# A fitted model's guesses

Formula; Symmetry; System; Functional; Remark; Result
FeZrSi2; #64; -; ML-r²SCAN; -; intrinsic resistivity at 300 K 50 μΩ cm
Fe5Te5Pb10Se4O6; #9; -; ML-r²SCAN; -; enthalpy of formation -0.7 eV atom⁻¹
MnC6N2H4Br2; P21; -; ML-r2SCAN+rVV10; -; m_h* 6 m₀
CuMn5O12; C2/m; neutral O vacancy, O-rich; ML-r2SCAN+U; -; E_form 1.2 eV
HfZnLuN3(02-21) surface; #160; -; an ML model of the study of adsorption in HSE06+D4 (starting from r2SCAN+rVV10's structures); -; HSE06-D4 adsorption energy of CO -1.5 eV
MnAl (001) contact on Te2SO7 (110); -; -; ML-r2SCAN+rVV10 with HSE06 band edges; this method failed a lab check; n-type barrier height 2.3 eV
Ti15ScS32; #166; neutral scandium vacancy, at the Sc-rich extreme; ML-r2SCAN+rVV10; -; E_form 6.8 eV
CoCaSi; #14; neutral calcium vacancy, at the Ca-rich extreme; ML-r²SCAN; -; E_form 2.6 eV
Co2TiAsN(111) surface; #63; -; ML-r²SCAN; -; WF 4.3 eV
WB/AlSb (001) stack; -; -; ML-r2SCAN with HSE06 band edges; this method failed a lab check; n-type barrier height 0.9 eV
Ni12K2As7; #174; -; ML-r²SCAN; -; intrinsic resistivity at 300 K 85 μΩ cm
1L GaSe in contact with AuAl2 (111); -; -; ML-r2SCAN+rVV10 with HSE06 band edges; this method failed a lab check; n-type barrier height 0.7 eV